| Formula | Symmetry | Case | Functional | Estimated band gap energy at the crystal face [eV] |
|---|---|---|---|---|
| Y3Cu2CsTe6 | C2/m | (010) slab | ML-r2SCAN+rVV10 | 0.49 |
| SrTe | Fm-3m | (210) surface | ML-r2SCAN+rVV10 | 2.06 |
| Sn3TeS2 | P21/m | (10-2) surface | ML-r2SCAN+rVV10 | 0.52 |
| SrBa3Sb2O9 | C2/c | (001) slab | ML-r2SCAN | 2.80 |
| Ba2NBr | R-3m | (10-110) slab | ML-r2SCAN | 1.24 |
| CuGeO3 | C2/c | (20-1) surface | ML-r2SCAN+U | 1.13 |
| UTl8Se6 | R-3 | (11-26) slab | ML-r2SCAN+rVV10 | 0.78 |
| PuNbF6 | Fm-3m | (110) surface | ML-r2SCAN | 0.21 |
| Sr2BN2I | P21/m | (10-1) surface | ML-r2SCAN | 2.78 |
| MgGaCrO4 | Imma | (101) surface | ML-r2SCAN+U | 1.66 |
| PbBiCrO5 | C2/m | (110) surface | ML-r2SCAN | 0.79 |
| Y2HgS4 | Fd-3m | (110) surface | ML-r2SCAN+rVV10 | 0.27 |